The numbers that follow are not calculations or measurements: all are machine-learned estimates of what the specified method would give. Some random noise has been added.

The association energy (energy released on pairing, with all species neutral) that surrogate HSE06 assigns to a complex of an extra H atom between lattice sites and a single Bi atom replacing N at nearest-neighbour separation in bulk hexagonal BN is 1.2 eV.
The entry for one P atom in place of a host Si atom at the junction of ZrGe (FeB type) and Si(001) (remark: an idealized interface) records the surrogate r2SCAN solute segregation energy (energy with the dopant at its preferred interface site less that with it in the semiconductor) as -1.73 eV.
The pair binding energy for the nearest-neighbour configuration of a single Zr atom replacing Ga and the Hf_i defect in zinc-blende GaAs (remark: all defects neutral), according to surrogate HSE06, is 1.20 eV.
For the neutral binding energy (referenced to the two isolated neutral defects, positive if pairing is favoured) for SiGe containing a single Ca atom replacing Ge and substitutional As on the Ge site as nearest neighbours, the surrogate HSE06 value is about 1.38 eV.
For the interface between W(110) and baddeleyite-type HfO2(-111) containing C at an areal density of 11.5 nm^-2 (remark: not checked against measurements), the work of separation (relaxed, with the impurity staying on whichever surface gives the lower energy) expected from surrogate r2SCAN is 0.8 J/m².
Modelling the Ti_i defect in the interfacial region of K (bcc)/SiGe(110) (remark: an idealized interface) with surrogate r2SCAN, one finds that the dopant segregation energy is about -1.8 eV.
Method: surrogate r2SCAN; property: segregation energy per atom (most stable interface position minus a position inside the semiconductor); structure: one S atom in an interstitial position at the buried interface of VN-covered Si(110) (remark: an idealized interface); value: -2.3 eV.
With surrogate r2SCAN, the segregation energy (energy change on moving the dopant from inside the semiconductor to its most stable interface site) for an extra Zr atom between lattice sites at the buried interface of VGe2-covered SiGe(001) (remark: an idealized interface) is -3.2 eV.
If you need the work of separation after relaxation for rock salt-type HfC(001) coated with W(110), with 1.4e15 atoms/cm² of O at the boundary (remark: this method has passed no lab check, and failed one on pairs that react), surrogate r2SCAN+rVV10 gives 0.5 J/m².
This section concerns InGaZnO4 containing Ta occupying one In site and one Se atom in place of a host O atom as nearest neighbours, whose binding energy (energy released when two neutral defects form a neutral pair) in surrogate HSE06 is -0.7 eV.
System: an interstitial W atom placed at the amorphous Nb2O5-on-Si(001) interface (remark: an idealized interface; a learned potential made the glass); functional: surrogate r2SCAN; dopant segregation energy: -0.2 eV.
